These calculated values have been blurred a little, so none is exact

| Compound | Space group | System | Theory | Transition level above valence band (+3/+2) [eV] |
|---|---|---|---|---|
| monoclinic HfO2 | P21/c | 1NN complex of a single N atom replacing O with an extra Li atom between lattice sites | approximate HSE06 | 1.53 |